Estimated by a model fitted to DFT

Within estimated HSE06, an interstitial Cl atom paired with a single H interstitial at nearest-neighbour distance in β-Ga2O3 (remark: shallow levels aren't counted) is found to have a location of ε(+2/+1) above the valence band edge of 2.4 eV.

Within surrogate HSE06, Cl on C's site next to S on Si's site in 4H-SiC is found to have a binding energy (positive if they attract) (Cl_C(+1) + S_Si(+1) → Cl_C–S_Si(+2)) of 1.96 eV.

Within estimated HSE06, the Li interstitial immediately neighbouring interstitial O in HfZrO4 (space group Pc) (an ordered alloy) (remark: shallow levels aren't counted) is found to have a (+1/-1) level measured from the valence band maximum of 2.04 eV.

Within surrogate HSE06, the 1NN complex of Al substituting for Hf with a single N interstitial in monoclinic HfO2 is found to have a binding energy of the -4 complex of -0.15 eV.

A nearest-neighbor pair of phosphorus replacing a silicon atom and gallium in place of one silicon atom in silicon was studied in surrogate HSE06, where its binding energy of the neutral pair equals 1.93 eV.

Fe at a site normally held by La paired with Zr substituting for La at nearest-neighbour distance in rhombohedral perovskite LaAlO3 was studied in estimated HSE06 (remark: shallow levels aren't counted), where its transition level above valence band (+2/+1) equals 0.55 eV.

Interstitial vanadium diffusion in zinc-blende ZnTe (+3 charge state) was studied in ML-predicted r²SCAN, where its migration barrier equals 1.24 eV.

Within ML-predicted HSE06, Mo on the Ga sublattice next to a single Al atom replacing Ga in zinc-blende GaAs (remark: shallow levels aren't counted) is found to have a 0/-1 thermodynamic level (from VBM) of 1.19 eV.

Fe_int with charge +1 in quartz-type GeO2 was studied in estimated r2SCAN, where its migration barrier equals 0.19 eV.

Within ML-HSE06, F substituting for C and one As atom in place of a host C atom on neighbouring sites in cubic diamond (C) (remark: shallow levels aren't counted) is found to have a -1/-2 ionization level above the VBM of 5.05 eV.

Within ML-HSE06, a N interstitial beside Cd replacing a Ga atom in wurtzite GaN is found to have a neutral binding energy of 2.36 eV.

Within ML-HSE06, a single Mn atom replacing Mo adjacent to the Ag_Mo substitutional defect in bulk 2H-MoS2 (remark: shallow levels aren't counted) is found to have a -1/-2 ionization level above the VBM of 1.02 eV.

The C_i-O_i complex in α-quartz SiO2 was studied in ML-predicted HSE06, where its neutral binding energy equals 4.18 eV.

Within ML-predicted HSE06, a complex of a tellurium atom occupying an oxygen site and a C_i interstitial in rutile SnO2 is found to have a binding energy (positive if they attract) (Te_O(0) + C_i(+2) → Te_O–C_i(+2)) of 0.47 eV.

Substitutional I on the C sublattice diffusing with a C vacancy in TiC (space group Fm-3m) (rock-salt) was studied in ML-predicted r2SCAN, where its migration energy equals 5.06 eV.

Within estimated HSE06, Ti migration by the vacancy mechanism in BAs (space group F-43m) (zinc-blende, on B's site, paired with a vacancy of B, charge +1) is found to have a migration energy of 4.1 eV.

Within estimated HSE06, a complex of a lithium atom occupying an aluminum site and strontium at an aluminum site in α-Al2O3 (remark: shallow levels aren't counted) is found to have a transition level for +2/+1 relative to the VBM of 0.56 eV.

Na interstitial [+1] in MgO (space group Fm-3m) (rock-salt) was studied in surrogate r2SCAN, where its energy barrier for diffusion (excluding formation) equals 1.03 eV.

Hafnium migration by the interstitial mechanism in GaP (space group F-43m) (zinc-blende, charge +4) was studied in estimated r2SCAN, where its migration barrier equals 2.34 eV.

Within ML-predicted HSE06, the Cl_O-La_Ti complex in anatase TiO2 (space group I41/amd) (remark: shallow levels aren't counted) is found to have a +6/+2 thermodynamic level below the CBM of 2.79 eV.

Within estimated HSE06, the S_O-V_O complex in wurtzite BeO (space group P63mc) is found to have a binding energy (positive if they attract) (between neutral defects) of 0.47 eV.

Nickel at a boron site beside an As_N substitution in h-BN was studied in surrogate HSE06, where its binding energy for E_F pinned at mid-gap equals 1.88 eV.

Within ML-predicted r2SCAN, the +3 state of interstitial Cr atoms in β-Si3N4 is found to have a migration barrier of 0.51 eV.

Within ML-predicted HSE06, C at a site normally held by O and Sn substituting for Zr side by side in monoclinic ZrO2 (space group P21/c) is found to have a binding energy (positive if they attract) (Fermi level at the host's own trapped hole's level) of -0.08 eV.